Surrogate-model predictions for possibly hypothetical materials (not first-principles results)

Task: estimate the ML-r²SCAN+rVV10 result for non-crystalline Zr0.84La0.09Ti0.07O1.955 (remark: a learned potential made the glass).
Answer: density 5.5 g/cc

Task: estimate the ML-HSE06+SOC result for the InxAl1−xP (x = 0.625)–Ge heterointerface, strained to GaAs (001) (remark: this method failed a lab check).
Answer: conduction-band edge of Ge above that of In0.625Al0.375P -0.3 eV

Q: What does ML-HSE06+SOC give for the InxGa1−xN (x = 0.0625)–InxAl1−xN (x = 0.25) heterointerface, strained to GaN (0001) (remark: this method failed a lab check)?
A: The valence-band edge of In0.0625Ga0.9375N above that of In0.25Al0.75N is 0.2 eV.

Q: What does ML-r²SCAN with HSE06 band edges give for La2Sb on GaN(0001) (remark: this method failed a lab check)?
A: The electron injection barrier is 0.3 eV.

Task: estimate the ML-r²SCAN result for the (211) surface of TiP (Fm-3m).
Answer: adsorption energy of HCOO calculated with the r²SCAN functional -2.8 eV

Q: What does ML-r²SCAN, quasi-harmonic to first order give for Pd5InTe2 (I4/mmm)?
A: The mean linear thermal expansion coefficient at 300 K from r2SCAN is 17 ppm/K.

Q: What does an ML model of a dielectric-dependent hybrid+SOC give for the La0.5Y0.5Al0.25Sc0.75O3–Sr0.5Pb0.5Zr0.5Ge0.5O3 heterointerface, strained to BaSnO3 (001) (remark: this method failed a lab check)?
A: The valence-band edge of La0.5Y0.5Al0.25Sc0.75O3 above that of Sr0.5Pb0.5Zr0.5Ge0.5O3 is -0.6 eV.

Q: What does ML-r²SCAN+rVV10 give for C8H4BrNO3 (Pna21)?
A: The G-modulus is 6 GPa.